Within ML-r²SCAN, La6PtGe2S14 in P3 (at 300 K) is found to have a κph of 1.55 W/m-K.
IOPr in P4/nmm, tetragonal (at T = 300 K) was studied in ML-r²SCAN+rVV10, where its κph equals 6.1 W/m-K.
IRb in Pm-3m, cubic (at T = 300 K) was studied in ML-r²SCAN+rVV10, where its κph equals 0.99 W/m-K.
As2MgMnO7 in C2, monoclinic (at T = 300 K) was studied in ML-r²SCAN+U, where its κph equals 2.28 W/m-K.
LiMgScO4 in C2/c (at 300 K) was studied in ML-r²SCAN+U, where its κph equals 11.3 W/m-K.
AgAuO3Te in P1, triclinic (at T = 300 K) was studied in ML-r²SCAN, where its κph equals 1.02 W/m-K.
HgMgTe4Zn2 in I-42m, tetragonal (at T = 300 K) was studied in ML-r²SCAN+rVV10, where its κph equals 2.38 W/m-K.
Within ML-r²SCAN, AsMnNa in P4/nmm, tetragonal (at T = 300 K) is found to have a κph of 4.5 W/m-K.
Ga2GdInO6 in C2/c, monoclinic (at T = 300 K) was studied in ML-r²SCAN, where its κph equals 8.2 W/m-K.
Within ML-r²SCAN+U, Ca2In2O5 in Pba2, orthorhombic (at T = 300 K) is found to have a κph of 3.41 W/m-K.
Be3Cs4GeH12 in P1, triclinic (at T = 300 K) was studied in ML-r²SCAN, where its κph equals 0.77 W/m-K.
La3MgInS7 in P63 (at 300 K) was studied in ML-r²SCAN, where its κph equals 1.60 W/m-K.
Within ML-r²SCAN, CaMg3O4 in Pmmm, orthorhombic (at T = 300 K) is found to have a κph of 10.8 W/m-K.
Within ML-r²SCAN, Cs2LiAl3F12 in R-3m (at 300 K) is found to have a κph of 1.90 W/m-K.
Ba4Mn2O7 in Cmce, orthorhombic (at T = 300 K) was studied in ML-r²SCAN+U, where its κph equals 4.7 W/m-K.
Within ML-r²SCAN, Li2Zn3S4 in Ibam (at 300 K) is found to have a κph of 5.9 W/m-K.
InNi2O6Sb in R3, rhombohedral (at T = 300 K) was studied in ML-r²SCAN+U, where its κph equals 13.4 W/m-K.
Within ML-r²SCAN, GeNa6O5 in I4mm, tetragonal (at T = 300 K) is found to have a κph of 2.91 W/m-K.
Within ML-r²SCAN+rVV10, K2Sb2Se6Zr in C2/m, monoclinic (at T = 300 K) is found to have a κph of 1.09 W/m-K.
KNaEuPO5 in P4/nmm (at 300 K) was studied in ML-r²SCAN, where its κph equals 1.98 W/m-K.
MgMoO6Sn2 in P1, triclinic (at T = 300 K) was studied in ML-r²SCAN+U, where its κph equals 3.7 W/m-K.
Within ML-r²SCAN, FeS4Y2 in Pnma, orthorhombic (at T = 300 K) is found to have a κph of 2.88 W/m-K.
Within ML-r²SCAN+rVV10, Ag6Te3As8Se3S9 in I-4 (at 300 K) is found to have a κph of 0.41 W/m-K.
F10Ga2PuRb in Imm2, orthorhombic (at T = 300 K) was studied in ML-r²SCAN, where its κph equals 1.03 W/m-K.
Within ML-r²SCAN, F11Fe3K3MoO2 in P-1, triclinic (at T = 300 K) is found to have a κph of 1.63 W/m-K.
Within ML-r²SCAN, AuO2Sc in R-3m, rhombohedral (at T = 300 K) is found to have a κph of 17.9 W/m-K.
Within ML-r²SCAN, Nd2O12W3 in C2/c, monoclinic (at T = 300 K) is found to have a κph of 1.80 W/m-K.
CdIrO6Sr3 in R-3c, rhombohedral (at T = 300 K) was studied in ML-r²SCAN, where its κph equals 3.9 W/m-K.
EuSbO4 in P2/c (at 300 K) was studied in ML-r²SCAN, where its κph equals 7.7 W/m-K.
CsCuNbO4 in C2/c (at 300 K) was studied in ML-r²SCAN, where its κph equals 1.78 W/m-K.
Ge2H3I in P-3m1, trigonal (at T = 300 K) was studied in ML-r²SCAN, where its κph equals 1.21 W/m-K.
Si2GePt3Se4S8 in C2/m (at 300 K) was studied in ML-r²SCAN+rVV10, where its κph equals 15.6 W/m-K.